Properties predicted by machine learning

When Pd5PtAs (P4/mmm) is calculated with ML-r²SCAN, the estimated VBM–CBM gap is 0.00 eV.
When interstitial H in Ag2InGaS4 (I-4) is calculated with ML-HSE06 (remark: further charges may be stable), the (0/1-) defect level above the top of the valence band is 1.79 eV.
When the (011) surface of V3CrMn (Cmcm) is calculated with ML-r²SCAN, the electron work function is 3.83 eV.
We ran ML-RPBE on a (011̄4)-oriented TaMoGaC surface (P3̄m1) and found that its E_ads(H) from RPBE is -0.54 eV.